The following values are all machine-learning estimates of the named functional's results, rather than calculations or measurements. Some random noise has been added.

Note that the surrogate r2SCAN best-site segregation energy for an interface between a-Y0.8Al0.2O1.5 and Si (001) containing interstitial hydrogen (remark: an idealized interface; a learned potential made the glass) is about -0.9 eV.
Surrogate r2SCAN interface segregation energy (lowest-energy interface site minus semiconductor bulk site) for one hafnium atom in an interstitial position at an interface site in the PtZn (relaxed from COD 1522602)/Si (001) stack (remark: an idealized interface): -2.3 eV.
In the case of one manganese atom in an interstitial position placed at the LaB6-on-Si (111) interface (remark: an idealized interface), the segregation energy from surrogate r2SCAN is -1.8 eV.
For reference, the surrogate r2SCAN dopant segregation energy (positive if the dopant prefers the semiconductor interior to every interface site) for sulfur on a host lattice site at the junction of Gd3Si5 (AlB2 type with ordered vacancies) and SiGe (001) (remark: an idealized interface) is about -5.13 eV.
Result for gallium substituting for Si at the interface of Si (001) with an overlayer of YH2 (relaxed from COD 9009050) (remark: an idealized interface), surrogate r2SCAN level, dopant segregation energy: -1.1 eV.
Surrogate r2SCAN predicts the segregation energy (final minus initial energy as the dopant leaves the semiconductor interior for the best interface site) for a single silver interstitial at the boundary between Ge (001) and a film of Mo (remark: an idealized interface) to be -1.99 eV.
We report the surrogate r2SCAN dopant segregation energy (best interface site relative to the semiconductor interior, negative if the interface is preferred) for one hydrogen atom in an interstitial position where TiSi2 (C54) meets SiGe (110) (remark: an idealized interface) as -1.5 eV.
Going by surrogate r2SCAN, the bulk-to-interface segregation energy for the ZrSi2/Ge (111) interface with silver at an interstitial site (remark: an idealized interface) should be -2.39 eV.
The surrogate r2SCAN result for the segregation energy per dopant atom of silver at an interstitial site at an interface site in the ErSi/Si (110) stack (remark: an idealized interface) is -1.3 eV.
For the segregation energy per atom (most stable interface position minus a position inside the semiconductor) of the palladium interstitial at the Si (111) face beneath a layer of ScNi2Ga (remark: an idealized interface), surrogate r2SCAN yields -2.1 eV.
The surrogate r2SCAN result for the interface segregation energy of oxygen at an interstitial site at the buried interface of Pt3Sn-covered Si (001) (remark: an idealized interface) is about -0.71 eV.
The surrogate r2SCAN prediction for the segregation energy (energy change on moving the dopant from inside the semiconductor to its most stable interface site) of the O_i defect at the interface between Zr5Ge3 and Ge (111) (remark: an idealized interface) is -1.62 eV.
